The following values are all machine-learning estimates of the named functional's results, rather than calculations or measurements. Some random noise has been added.

The estimated HSE06 functional places the binding energy (cost of moving the two defects far apart, all species neutral) for Ag occupying one Ge site adjacent to the Pt_i defect in SiGe at 1.7 eV.
When RuAl(110) bonded to Sr-ended orthorhombic perovskite-type SrHfO3(101) with 10.5 atoms of Cl per square nanometre in between (remark: this method failed a lab check: a work of adhesion's change between two substrates) is treated with estimated r2SCAN+rVV10, the relaxed separation energy per unit area is 0.9 J/m2.
We consider Ge (Fd-3m) with H substituting for Ge sitting right next to Ni at a site normally held by Ge, for which the estimated HSE06 defect binding energy (pair and separate parts all uncharged, positive means bound) is 1.0 eV.
In this work, the association energy (energy released on pairing, with all species neutral) for the nearest-neighbour configuration of substitutional Ru on the Si site and a single Mn atom replacing Ge in SiGe (F-43m) at the estimated HSE06 level is about 1.2 eV.
Next is Si with Hf on a host lattice site sitting right next to Br substituting for Si, where estimated HSE06 puts the binding energy (separated minus paired, all defects neutral) at 1.9 eV.
As for the Cu(111)/zircon-type HfSiO4(100) interface with C at a dose of 5.1e14 cm^-2 (remark: not checked against measurements), the work of separation with estimated r2SCAN comes out at 0.2 J/m2.
Property: defect-pair binding energy; system: the Sc-on-Si substitution in the first coordination shell of a single Sr atom replacing Si in silicon (remark: all defects neutral); estimated HSE06 value: 2.9 eV.
The predicted interfacial segregation energy for the Al-on-Si substitution at the Gd/Si(001) interface (remark: an idealized interface), using estimated r2SCAN, is about -0.7 eV.
In estimated r2SCAN, the relaxed film-substrate work of separation associated with an interface holding Cl impurities at 3.1e14 cm⁻² between Au(111) and ζ-Fe2N-type W2C(111) (remark: not checked against measurements) is 0.97 J/m².
The complex binding energy (sum of the two neutral formation energies minus that of the neutral pair) that estimated HSE06 assigns to a complex of substitutional vanadium on the Ge site and P at a site normally held by Ge at nearest-neighbour separation in SiGe, ordered as zinc blende (the real alloy is random) is 0.8 eV.
Estimated HSE06 puts the defect-defect binding energy for one S atom adsorbed on the sheet and an extra F atom on the monolayer in adjacent positions in the monolayer MoTe2 lattice (remark: all defects neutral) at about 1.17 eV.
In estimated r2SCAN, the segregation energy (best interface site versus semiconductor bulk, negative values favour pile-up) associated with an interface between NiGe and Si(001) containing the Ti_i defect (remark: an idealized interface) is -2.00 eV.
